{"formula": "Li2Hf4NiO10", "sg": "I4/mmm", "xc": "ML-r2SCAN+U", "estimated bandgap energy [eV]": 3.2}
{"formula": "C7H7CaNO6", "sg": "P21/c", "xc": "ML-r2SCAN+rVV10", "estimated bandgap energy [eV]": 3.8}